C9H10N4S2 (P-1), (001) surface / ML-r2SCAN / specific surface energy: 0.06 J/m2
CdInPSe (R3m) / ML-HSE06 / optical permittivity ε_opt: 7.67